(20-1) monoclinic Ga3HfO surface (space group Cm, No. 8) by ML-BEEF-vdW, on RPBE's structures => H adsorption energy (BEEF-vdW) -0.10 eV
(001) tetragonal HfMn2Ga5 surface (space group I4/mmm, No. 139) by ML-DFT-r2SCAN => r2SCAN-calculated nitrogen adsorption energy ΔE_N -0.54 eV
Mn2As2O7 (space group C2), (001) surface by an ML model of the study of adsorption in HSE06 (starting from r²SCAN+rVV10's structures) => hybrid-DFT (HSE06) adsorption energy for *C 4.53 eV
Zr4C5 (space group C2/m), (31-2) surface by ML-DFT-r2SCAN => energy of adsorption of CO (r²SCAN meta-GGA) -1.67 eV
Y2CTe (space group Fd-3m), (310) surface by ML-RPBE => RPBE ΔE_ads(*H) -0.83 eV
(010) orthorhombic Hg2CdTe3 surface (space group Cmc2_1, No. 36) by an ML model of the study of adsorption in HSE06+D4 (starting from r²SCAN's structures) => ΔE_ads of O (HSE06-D4) 2.34 eV
(0001) rhombohedral AuAl surface (space group R-3, No. 148) by ML-RPBE => RPBE ΔE_ads(*H) 0.09 eV
(001) tetragonal Ti8N5 surface (space group P-4m2, No. 115) by ML-BEEF-vdW, on RPBE's structures => H adsorption energy (BEEF-vdW) -0.64 eV
(103) tetragonal CaNi2As2 surface (space group I4/mmm, No. 139) by ML-BEEF-vdW, on RPBE's structures => H adsorption energy (BEEF-vdW) 0.40 eV
K2SrTiO4 (space group Pmn21), (010) surface by an ML model of the study of adsorption in HSE06+D4 (starting from r²SCAN's structures) => ΔE_ads of H (HSE06-D4) 0.80 eV
(101) orthorhombic Gd2Ta surface (space group Pnma, No. 62) by an ML model of the study of adsorption in HSE06 (starting from r²SCAN's structures) => hybrid-DFT (HSE06) adsorption energy for *H -1.05 eV
(12-31) hexagonal NaC7Bi3 surface (space group P6/m, No. 175) by ML-RPBE => RPBE ΔE_ads(*O) 0.43 eV
(113) triclinic Ag16B5Pt9Au2 surface (space group P-1, No. 2) by an ML model of the study of adsorption in HSE06+D4 (starting from r²SCAN+rVV10's structures) => COOH adsorption energy (HSE06+D4) -1.29 eV
(30-32) hexagonal Co2Nb9S6 surface (space group P-62m, No. 189) by ML-DFT-r2SCAN => energy of adsorption of NH2 (r²SCAN meta-GGA) -1.40 eV
Na16Ba6N (space group Im-3m), (110) surface by ML-DFT-r2SCAN => r2SCAN-calculated hydrogen adsorption energy ΔE_H -0.54 eV
(111) Bf-titanium monoboride surface by ML-RPBE => RPBE ΔE_ads(*N) -1.97 eV